Estimated by a model fitted to DFT

Pm-3m TbHg(100) on I-42d SiO2(100)
functional: ML-estimated r2SCAN+rVV10
remark: this method failed a lab check: work of separation
ideal work of separation: 3.1 J/m^2

tetragonal Ni3P(110)/cubic Ir(111)
functional: ML-estimated r2SCAN+rVV10
ideal work of separation: 3.5 J/m^2

I4/mmm Pt2Si(100) on I-42d CaGeN2(001)
functional: ML-estimated r2SCAN+rVV10
remark: this method failed a lab check: work of separation
ideal work of separation: 2.4 J/m^2

C15 YPt2(110)/monoclinic MoO2(10-1)
functional: ML-estimated r2SCAN+rVV10
ideal work of separation: 2.8 J/m^2

zinc-blende ZnTe(110)/vacancy-ordered double perovskite Cs2ZrCl6(110)
functional: ML-estimated r2SCAN+rVV10
ideal work of separation: 0.1 J/m^2

fcc Rh(111)/orthorhombic Pt3Ge2(100)
functional: ML-estimated r2SCAN+rVV10
ideal work of separation: 3.5 J/m^2

palmierite-type Sr3V2O8(01-12)/monoclinic LaTaO4(100)
functional: ML-estimated r2SCAN+rVV10
ideal work of separation: 1.4 J/m^2

Pnma SrRuO3(100) on Pm-3n V3Si(100)
functional: ML-estimated r2SCAN+rVV10
ideal work of separation: 3.6 J/m^2